Machine-learning estimates, not calculations

| Crystal | Symmetry | Case | Functional | Remark | Result |
|---|---|---|---|---|---|
| monoclinic HfO$_{2}$ | P2$_{1}$/c, monoclinic | Se-Ba pair (Se$_{O}$–Ba$_{Hf}$) | ML-HSE06 | shallow levels aren't counted | (2+/4+) level relative to the valence band maximum 1.37 eV |
| 4H-SiC | - | Pt-P pair (Pt$_{Si}$–P$_{Si}$) | ML-estimated HSE06 | shallow levels aren't counted | (-/0) level relative to the valence band maximum 2.13 eV |
| cubic In$_{2}$O$_{3}$ | - | Y-C pair (Y$_{In}$–C$_{O}$) | ML-estimated HSE06 | - | binding energy (C$_{O}$[6+] + Y$_{In}$[0] -> (C$_{O}$-Y$_{In}$)[6+], > 0 is attractive) -0.03 eV |
| La$_{2}$O$_{3}$ | P$\bar{3}$m1, trigonal | Sn$_{i}$ diffusion, hexagonal, q = +2 | ML-HSE06 | - | migration barrier 1.01 eV |
| Si | - | Si-Co pair (Si$_{i}$–Co$_{i}$) | surrogate HSE06 | shallow levels aren't counted | (-/0) level relative to the valence band maximum 0.95 eV |
| β-Si$_{3}$N$_{4}$ | - | H-Be pair (H$_{i}$–Be$_{Si}$) | surrogate HSE06 | - | binding energy (Be$_{Si}$[-] + H$_{i}$[+] -> (Be$_{Si}$-H$_{i}$)[0], > 0 is attractive) 1.49 eV |
| AlN | - | Fe-Be pair (Fe$_{Al}$–Be$_{Al}$) | ML-estimated HSE06 | - | binding energy (Be$_{Al}$[-] + Fe$_{Al}$[0] -> (Be$_{Al}$-Fe$_{Al}$)[-], > 0 is attractive) 0.11 eV |
| ZnO | - | Co-C pair (Co$_{i}$–C$_{Zn}$) | estimated HSE06 | shallow levels aren't counted | (2+/3+) level relative to the valence band maximum 1.48 eV |
| GeO$_{2}$ | P3$_{1}$21, trigonal | S$_{i}$ diffusion, α-quartz, q = -2 | ML-HSE06 | - | migration barrier 0.54 eV |
| Si$_{2}$N$_{2}$O | Cmc2$_{1}$, orthorhombic | Cr$_{i}$ diffusion, orthorhombic, q = 0 | ML-r2SCAN | - | migration barrier 0.51 eV |
| BAs | F$\bar{4}$3m, cubic | interstitial vanadium diffusion, zinc-blende, q = +3 | ML-predicted HSE06 | - | migration barrier 2.35 eV |
| HfZrO4 | Pc | Y on Zr's site next to Zr on Hf's site, an ordered alloy | surrogate HSE06 | - | binding energy (Y$_{Zr}$[-] + Zr$_{Hf}$[2-] -> (Y$_{Zr}$-Zr$_{Hf}$)[3-], > 0 is attractive) -0.15 eV |